Output of a DFT surrogate for real and hypothetical materials.

c-BN(110) covered by TaS₂
functional: ML-DFT (r2SCAN)
interfacial energy: 2.74 J/m^2

Ru (P6₃/mmc), isolated Si impurity
functional: ML-DFT (r2SCAN)
solution energy E_sol (elemental solute reference): -0.48 eV

VNb₄Ge₃Te₇ (P1), N on the Te site (N_{Te})
functional: ML-r2SCAN with HSE06 band edges
remark: further charges may be stable
(+/0) level relative to the valence band maximum: 0.26 eV

AgCSeO3F3 (R-3), (2-1-13) surface, from the bulk band edges
functional: ML-hybrid DFT (HSE06)
VBM depth below vacuum: 7.46 eV

CaAlSr (P6₃mc), neutral missing Al atom (v_{Al}), Al-rich
functional: ML-DFT (r2SCAN)
defect formation energy: 1.11 eV

2L-AsI₃
functional: ML-r2SCAN+rVV10
remark: this method failed a lab check
work of adhesion (Wad): 0.209 J/m^2

LaCu₂(101̄0)/CaS(100)
functional: ML-r2SCAN+rVV10 with HSE06 band edges
remark: this method failed a lab check
n-type SBH: 0.74 eV

VTeSe (201̄) surface (C2/m)
functional: ML-r2SCAN+rVV10
surface energy γ: 0.23 J/m^2

Lu₂SrCsCl₉ (Pm3̄m)
functional: ML-r2SCAN+rVV10
me*: 1.03 m_e

ordered InAs₀.₂₅P₀.₇₅ (I4̄2m), missing As atom (v_{As}), in the growth that favours it most
functional: ML-r2SCAN+rVV10 with HSE06 band edges
remark: further charges may be stable
midgap formation energy: 1.99 eV

Ti₅Si₃(0001)/Sr₂In₂O₅(100) stack
functional: ML-r2SCAN+rVV10
remark: this method failed a lab check
ideal work of separation (W_sep): 4.18 J/m^2

Pt₆Sn₈Nb₃U₃ (011̄5) surface (R3m)
functional: ML-DFT (r2SCAN)
workfunction: 4.06 eV